Estimates, from a fitted model

# ML-estimated fundamental band gap [eV]; ML-estimated melting point [kelvins]; ML-estimated bulk modulus [GPa]; ML-estimated volume per atom V₀ [Å³]; ML-estimated Debye characteristic temperature [K]
LiZnP0.8As0.2: 1.91 1500 63 16.2 470
Mg0.1Mn0.9GeN2: 2.73 1700 160 12.0 542
La1.96Nd0.04CoRuO6: 0.40 1800 150 12.3 358
H14Si18S2O2N2: 2.09 670 22 16.2 349
Ba2CoWS6: 0.88 1500 58 23 250
YNb3O9: 3.56 1800 140 12.3 501
AgCu3TiS4: 1.65 1200 66 18.5 286
Si2Te3S: 1.77 790 15 31 146
HgAl1.8Ga0.2Se4: 2.41 1300 43 25 217
Li0.1Rb2.9InP2O8: 5.27 1500 50 15.2 344
Sn0.8Sr0.2Se: 0.83 1200 47 28 209
ZnLi(BS2)3: 3.48 910 28 18.9 306
K1.4Cs0.6TeI6: 1.45 770 13 43 108
Sn0.8Ge0.2Se: 0.90 900 34 26 189
Cu3Sb6S10I: 1.31 830 34 24 222
LaV3Co2O12: 1.42 1500 90 12.4 424